Estimates, from a fitted model

Columns: ML-estimated bandgap [eV]; ML-estimated bulk modulus B [gigapascals]; ML-estimated highest optical phonon frequency [cm⁻¹]; ML-estimated atomic volume [Å³]; ML-estimated melting point [K]
Ge1 K4 Sb4 Te12 is 0.72, 17.8, 225, 36.0, 725
Nb6 S11 Sr2 is 0.70, 84, 428, 20.0, 1869
As3 In1 Li4 Zn1 is 1.2, 45.1, 359, 18.54, 1255
Al1 Eu1 Na2 O4 [P$\bar{3}$m1, trigonal] is 3.6, 92, 697, 12.96, 1747
ZrSe$_{0.6}$O$_{1.4}$ is 2.9, 151, 589, 14.65, 2210
Ga$_{2.55}$In$_{0.45}$SiAg$_{3}$Se$_{8}$ is 2.1, 43.3, 439, 24.3, 1062
Ag1 Al3 Rb2 Se6 is 2.7, 24.8, 427, 28.7, 1109
Bi1 Cl6 Cs2 Rb1 is 3.3, 15.4, 264, 35.9, 910